Surrogate-model predictions

estimated r²SCAN+rVV10 predicts that a bcc Nb(100)/tetragonal CuAlS2(110) stack (remark: this method failed a lab check: work of separation) has a work of separation of 2.5 J/m². estimated r²SCAN+rVV10 gives P-6m2 MoP(10-11) on Fm-3m Cs2GeF6(111) (remark: this method failed a lab check: work of separation) a work of separation of 0.4 J/m². estimated r²SCAN+rVV10 predicts that Im-3m Cs(100) on Pm-3m CsPbBr3(100) (remark: this method failed a lab check: work of separation) has a work of separation of 0.6 J/m². estimated r²SCAN+rVV10 predicts that a fcc Co(111)/fcc Pt(111) stack has a work of separation of 4.6 J/m².